Approximate values from a learned model for possibly hypothetical materials (not calculations)

[ML-r²SCAN+U] rhombohedral LuBiFe₂O₆ (R3, No. 146): phonon free energy Fph(600 K) = -71 meV per atom
[ML-DFT (r2SCAN)] tetragonal SrZn₂WN₄ (I-42m, No. 121): phonon free energy Fph(600 K) = -70 meV per atom